Rough figures, taken from calculations and perturbed at random.

Within the approximate DFT-r2SCAN approximation, the segregation energy (from the interior of Si0.25Ge0.75) for B in place of Ge or Si at the interface of Ge on Si0.25Ge0.75(001) (1.59×10¹⁴ per cm²) (remark: the alloy is an ordered stand-in) takes the value about 0.0 eV.
When Cu_i at the Si0.5Ge0.5/Si(001) heterointerface (1.69×10¹⁴ per cm²) (remark: another sort of site lies lower; the alloy is an ordered stand-in) is treated with approximate DFT-r2SCAN, the segregation energy (from the interior of Si0.5Ge0.5) is about -0.3 eV.
Turning to interstitial H at the In0.5Ga0.5P/GaAs(001) interface (1.56×10¹⁴ per cm²), the approximate DFT-HSE06 segregation energy (from the interior of In0.5Ga0.5P) amounts to 0.10 eV.
The segregation energy (from the interior of Si) obtained with approximate DFT-r2SCAN for Na_i at the Si0.5Ge0.5/Si(110) heterointerface (1.19×10¹⁴ per cm²) (remark: the alloy is an ordered stand-in) is about -0.3 eV.
The segregation energy (from the interior of GaP) for Li_i at the GaP/Si(001) heterointerface (1.69×10¹⁴ per cm²), according to approximate DFT-HSE06, is about -0.34 eV.
What does approximate DFT-r2SCAN give for the segregation energy (from the interior of GaAs) of Sc substituting for Ga or In at the In0.25Ga0.75As/GaAs(001) interface (0.78×10¹⁴ per cm²)? about -0.24 eV.
For reference, the approximate DFT-r2SCAN segregation energy (from the interior of Si) for Br_i at the Si0.75Ge0.25/Si(110) heterointerface (1.19×10¹⁴ per cm²) (remark: another sort of site lies lower; the alloy is an ordered stand-in) is about -0.1 eV.
